Surrogate-model predictions

[ML-estimated r2SCAN+rVV10] Na (110) on top of B2O3 (01−11) (trigonal boria structure) (remark: this method failed a lab check: a work of adhesion's change between two substrates): interfacial work of separation = 0.5 J/m^2
[ML-estimated r2SCAN+rVV10] V2AlC (0001)/Pd3Sn (110) interface: interfacial work of separation = 4.1 J/m^2
[ML-estimated r2SCAN+rVV10] P3121 BaZnO2(10-10) on Cmcm InVO4(010): interfacial work of separation = 2 J/m^2
[ML-estimated r2SCAN+rVV10] TiSi (210)/CaO (100) interface (remark: this method failed a lab check: work of separation): interfacial work of separation = 1 J/m^2
[ML-estimated r2SCAN+rVV10] TiSi2 (021) [Cmcm]/Zn (0001) interface: interfacial work of separation = 1.6 J/m^2
[ML-estimated r2SCAN+rVV10] hexagonal MoS2 (0001)/AlInN2 (100) [wurtzite (11-20)] interface: interfacial work of separation = 0.5 J/m^2
[ML-estimated r2SCAN+rVV10] Ti5Se4 (110)/CaF2 (111) interface (remark: this method failed a lab check: work of separation): interfacial work of separation = 0.6 J/m^2
[ML-estimated r2SCAN+rVV10] Pd2B (110)/SrTe (100) interface (remark: this method failed a lab check: work of separation): interfacial work of separation = 1.2 J/m^2
[ML-estimated r2SCAN+rVV10] BaMg2As2 (10-11)/NaLuS2 (10-14) interface: interfacial work of separation = 0.5 J/m^2
[ML-estimated r2SCAN+rVV10] SrHCl (001)/KSnAs (10-10) interface: interfacial work of separation = 0.3 J/m^2
[ML-estimated r2SCAN+rVV10] Ti3InN (111)/Cu2O (111) interface (remark: this method failed a lab check: work of separation): interfacial work of separation = 4.3 J/m^2
[ML-estimated r2SCAN+rVV10] LaB6 (111)/NiSi2 (111) interface: interfacial work of separation = 1.6 J/m^2
[ML-estimated r2SCAN+rVV10] TaC (100)/MgB4 (101) interface (remark: this method failed a lab check: work of separation): interfacial work of separation = 2.2 J/m^2
[ML-estimated r2SCAN+rVV10] RhSi (111)/hexagonal MoS2 (0001) interface (remark: this method failed a lab check: work of separation): interfacial work of separation = 1.3 J/m^2
[ML-estimated r2SCAN+rVV10] LaSeF (10-12)/Sr2Sn (001) interface: interfacial work of separation = 1.3 J/m^2
[ML-estimated r2SCAN+rVV10] TaN (11-20) [P-62m]/tetragonal GeO2 (100) interface (remark: this method failed a lab check: work of separation): interfacial work of separation = 1.8 J/m^2
[ML-estimated r2SCAN+rVV10] P213 RhSi(110) on I4/mmm ZrAl3(001): interfacial work of separation = 2.7 J/m^2
[ML-estimated r2SCAN+rVV10] PrCd (110)/B6P (01-12) interface (remark: this method failed a lab check: work of separation): interfacial work of separation = 2.7 J/m^2
[ML-estimated r2SCAN+rVV10] P42/mnm SnO2(110) on I4/mmm Rb2HgO2(001): interfacial work of separation = 0.5 J/m^2
[ML-estimated r2SCAN+rVV10] Pt(111) on Ca-ended CaSnO3(010) (orthorhombic perovskite structure) (remark: this method failed a lab check: a work of adhesion's change between two substrates): interfacial work of separation = 1.2 J/m^2
[ML-estimated r2SCAN+rVV10] VNi3 (101)/KDyS2 (0001) interface (remark: this method failed a lab check: work of separation): interfacial work of separation = 0.6 J/m^2
[ML-estimated r2SCAN+rVV10] Ag (100)/TmAu (110) interface: interfacial work of separation = 2.3 J/m^2
[ML-estimated r2SCAN+rVV10] Cmcm DyCl3(021) on I41/amd ScVO4(110): interfacial work of separation = 0.4 J/m^2
[ML-estimated r2SCAN+rVV10] ScAs (100)/LaCuO2 (01-12) interface (remark: this method failed a lab check: work of separation): interfacial work of separation = 1.2 J/m^2
[ML-estimated r2SCAN+rVV10] ScPt3 (111)/PtAl (100) interface: interfacial work of separation = 3.4 J/m^2
[ML-estimated r2SCAN+rVV10] HfB12 (111)/CsH (100) interface (remark: this method failed a lab check: work of separation): interfacial work of separation = 0.6 J/m^2
[ML-estimated r2SCAN+rVV10] Nb6C5 (110)/Ga2Te5 (100) interface (remark: this method failed a lab check: work of separation): interfacial work of separation = 2.1 J/m^2
[ML-estimated r2SCAN+rVV10] TaNi3 (001)/YPt3 (100) interface: interfacial work of separation = 4.2 J/m^2
[ML-estimated r2SCAN+rVV10] Ir (001) on top of VSi2 (0001) (C40 structure) (remark: this method has passed no lab check, and failed one on pairs that react): interfacial work of separation = 5.7 J/m^2
[ML-estimated r2SCAN+rVV10] NiMnSb (100)/hexagonal Si3N4 (10-10) interface (remark: this method failed a lab check: work of separation): interfacial work of separation = 2.3 J/m^2
[ML-estimated r2SCAN+rVV10] BaGeF6 (10-10)/RbDyO2 (10-14) interface: interfacial work of separation = 0.7 J/m^2
[ML-estimated r2SCAN+rVV10] Fe (110)/Ag2F (01-11) interface: interfacial work of separation = 2.4 J/m^2